Machine-learning estimates, not calculations

## Si-I, interstitial nickel atom adjacent to an interstitial vanadium atom
estimated HSE06 results
binding energy (positive if they attract) (between neutral defects): 0.42 eV

## ferroelectric orthorhombic HfO2, lithium substituting for hafnium adjacent to silicon substituting for hafnium (Li_Hf–Si_Hf)
estimated HSE06 results
binding energy (positive if they attract) (Li_Hf(0) + Si_Hf(0) → Li_Hf–Si_Hf(0)): 1.31 eV

## 4H-SiC, boron substituting for carbon adjacent to an interstitial chlorine atom (B_C–Cl_i)
ML-HSE06 results
binding energy (positive if they attract) (B_C(-1) + Cl_i(+1) → B_C–Cl_i(0)): 1.45 eV

## wurtzite GaN in P63mc, carbon substituting for gallium adjacent to sodium substituting for gallium (C_Ga–Na_Ga)
surrogate HSE06 results
binding energy (positive if they attract) (C_Ga(+2) + Na_Ga(0) → C_Ga–Na_Ga(+2)): 1.6 eV

## zinc-blende GaAs in F-43m, aluminum substituting for gallium adjacent to lithium substituting for gallium (Al_Ga–Li_Ga)
surrogate HSE06 results
binding energy (positive if they attract) (Al_Ga(0) + Li_Ga(0) → Al_Ga–Li_Ga(0)): 0.02 eV

## wurtzite AlN, tungsten substituting for aluminum adjacent to zinc substituting for aluminum (W_Al–Zn_Al)
ML-estimated HSE06 results
binding energy (positive if they attract) (Fermi level at the conduction band's bottom): -0.56 eV

## monoclinic ZrO2 in P21/c, La on Zr's site next to Se on O's site
estimated HSE06 results
binding energy (positive if they attract) (La_Zr(-1) + Se_O(-1) → La_Zr–Se_O(-2)): 0.31 eV

## tetragonal SrTiO3, titanium vacancy adjacent to an interstitial chromium atom (V_Ti–Cr_i)
ML-estimated HSE06 results
binding energy (positive if they attract) (Fermi level at mid-gap): 2.2 eV

## β-Ga2O3 in C2/m, iodine substituting for oxygen adjacent to sulfur substituting for oxygen (I_O–S_O)
estimated HSE06 results
binding energy (positive if they attract) (I_O(+1) + S_O(+4) → I_O–S_O(+5)): -0.73 eV

## zircon-type ZrSiO4, manganese substituting for silicon adjacent to yttrium substituting for zirconium (Mn_Si–Y_Zr)
surrogate HSE06 results
binding energy (positive if they attract) (Mn_Si(+3) + Y_Zr(-1) → Mn_Si–Y_Zr(+2)): 0.98 eV

## alpha-Al2O3 in R-3c, S on O's site next to Sn on Al's site
ML-predicted HSE06 results
binding energy (positive if they attract) (between neutral defects): 0.52 eV

## rutile TiO2, germanium substituting for titanium adjacent to nitrogen substituting for oxygen (Ge_Ti–N_O)
ML-estimated HSE06 results
binding energy (positive if they attract) (between neutral defects): 0.04 eV

## HfSiO4 in I41/amd, boron substituting for silicon adjacent to copper substituting for silicon (B_Si–Cu_Si)
surrogate HSE06 results
binding energy (positive if they attract) (B_Si(-1) + Cu_Si(-3) → B_Si–Cu_Si(-4)): -0.71 eV

## HfZrO4 in Pc, magnesium substituting for hafnium adjacent to manganese substituting for zirconium (Mg_Hf–Mn_Zr), alloy in an ordered configuration
ML-HSE06 results
binding energy (positive if they attract) (Mg_Hf(-2) + Mn_Zr(-3) → Mg_Hf–Mn_Zr(-5)): -0.74 eV

## wurtzite ZnO, hafnium substituting for zinc adjacent to an interstitial iron atom (Hf_Zn–Fe_i)
surrogate HSE06 results
binding energy (positive if they attract) (Hf_Zn(+2) + Fe_i(0) + e⁻ → Hf_Zn–Fe_i(+1)): 0.04 eV

## alpha-quartz GeO2, chlorine substituting for oxygen adjacent to fluorine substituting for oxygen (Cl_O–F_O)
ML-predicted HSE06 results
binding energy (positive if they attract) (Cl_O(+1) + F_O(-1) → Cl_O–F_O(0)): 1.53 eV

## tetragonal SnO, sodium substituting for tin adjacent to an interstitial lithium atom (Na_Sn–Li_i)
estimated HSE06 results
binding energy (positive if they attract) (Fermi level at the valence band's top): 0.4 eV

## c-BAs, beryllium substituting for boron adjacent to an interstitial oxygen atom (Be_B–O_i)
ML-predicted HSE06 results
binding energy (positive if they attract) (Fermi level at the valence band's top): 0.31 eV

## β-Si3N4 in P63/m, Sn on Si's site next to Zn on Si's site
estimated HSE06 results
binding energy (positive if they attract) (Sn_Si(0) + Zn_Si(-1) → Sn_Si–Zn_Si(-1)): 0.09 eV

## molybdenite (MoS2) in P63/mmc, interstitial fluorine atom adjacent to an interstitial hydrogen atom (F_i–H_i)
surrogate HSE06 results
binding energy (positive if they attract) (between neutral defects): 1.89 eV

## InGaZnO4 in P2/m, silver substituting for zinc adjacent to bromine substituting for oxygen (Ag_Zn–Br_O), alloy in an ordered configuration
ML-estimated HSE06 results
binding energy (positive if they attract) (between neutral defects): 2.74 eV

## rutile SnO2 in P42/mnm, carbon substituting for oxygen adjacent to yttrium substituting for tin (C_O–Y_Sn)
surrogate HSE06 results
binding energy (positive if they attract) (C_O(+6) + Y_Sn(-1) → C_O–Y_Sn(+5)): 3.59 eV

## cubic diamond (C), substitutional gallium impurity adjacent to an interstitial chromium atom (Ga_C–Cr_i)
surrogate HSE06 results
binding energy (positive if they attract) (Fermi level at the valence band's top): 2.35 eV

## bixbyite In2O3 in Ia-3, interstitial Co next to interstitial F
surrogate HSE06 results
binding energy (positive if they attract) (Co_i(+2) + F_i(0) → Co_i–F_i(+2)): 0.95 eV

## CuAu-I ordered InGaAs2 in P-4m2, Li on In's site next to Mn on Ga's site, an ordered alloy
surrogate HSE06 results
binding energy (positive if they attract) (Fermi level at mid-gap): -0.12 eV

## alpha-CaF2, niobium substituting for calcium adjacent to selenium substituting for fluorine (Nb_Ca–Se_F)
ML-HSE06 results
binding energy (positive if they attract) (Nb_Ca(+1) + Se_F(0) → Nb_Ca–Se_F(+1)): 2.09 eV

## alpha-Ge, substitutional sulfur impurity adjacent to an interstitial copper atom (S_Ge–Cu_i)
ML-estimated HSE06 results
binding energy (positive if they attract) (S_Ge(0) + Cu_i(+1) → S_Ge–Cu_i(+1)): 0.79 eV

## quartz (SiO2) in P3221, scandium substituting for silicon adjacent to an interstitial hydrogen atom (Sc_Si–H_i)
surrogate HSE06 results
binding energy (positive if they attract) (Fermi level at the conduction band's bottom): -0.54 eV

## Si2N2O in Cmc21, C on O's site next to P on Si's site
ML-predicted HSE06 results
binding energy (positive if they attract) (C_O(-2) + P_Si(+1) → C_O–P_Si(-1)): 2.88 eV

## cubic Sc2O3 in Ia-3, gallium substituting for oxygen adjacent to lithium substituting for scandium (Ga_O–Li_Sc)
ML-estimated HSE06 results
binding energy (positive if they attract) (Ga_O(-2) + Li_Sc(-2) → Ga_O–Li_Sc(-4)): -0.73 eV

## hexagonal La2O3 in P-3m1, carbon substituting for lanthanum adjacent to a native oxygen interstitial (C_La–O_i)
ML-HSE06 results
binding energy (positive if they attract) (between neutral defects): 2.8 eV